formula	space group	case	functional	remark	result
amorphous Ti81Sr15Ta4 oxide	-	-	ML-r2SCAN+rVV10	a learned potential made the glass	formation energy per atom -3.34 eV per atom
Bi2BrF5	No. 71	-	ML-r²SCAN	-	effective mass of a hole (m*_h) 1.69 mₑ
PtGe2 on AlGaN2(000-1)	-	-	ML-r2SCAN with HSE06 band edges	this method failed a lab check	φ_Bn 2.28 eV
Be12Cd3Se5O10 (5 3 0) surface	No. 36	-	ML-r2SCAN+rVV10	-	ionization potential (IP) 5.92 eV
Mg2Ni6Si5	Pm-3	-	ML-r²SCAN	-	estimated band-gap energy 0.00 eV
MgTeO3	No. 161	-	ML-r2SCAN+rVV10	-	incompressibility 64 GPa
orthorhombic PtSi(011)/tetragonal MgF2(110) interface	-	-	ML-r2SCAN+rVV10	this method failed a lab check	ideal work of separation (W_sep) 0.51 J/m2
Li6NCl3	No. 73	Cl interstitial, at the allowed chemical potentials that minimize its formation energy	ML-r2SCAN with HSE06 band edges	further charges may be stable	E_form (E_F at midgap) 2.50 eV